Estimated by a model fitted to DFT

[ML-predicted HSE06 hybrid DFT] 4H-SiC, complex of Mg on the Si site and Pt on the C site (remark: shallow levels aren't counted): (2+/+) double donor level above the valence band = 0.91 eV
[ML-predicted HSE06 hybrid DFT] monoclinic ZrO2 (P21/c), F on O's site next to interstitial N: pairing energy for F_O• + Nᵢ••• ⇌ (F_O–Nᵢ)•••• (isolated defects minus complex) = -0.25 eV